Rough figures, taken from calculations and perturbed at random

formula	symmetry	case	functional	remark	transition level above valence band (+1/-1) [eV]
tetragonal SrTiO3	I4/mcm	F on O's site next to Mg on Ti's site	approximate HSE06	sensitive to the host's soft mode; the perfect host can distort, which the reference lacks; the host may rearrange around F_O–Mg_Ti(+1)	0.27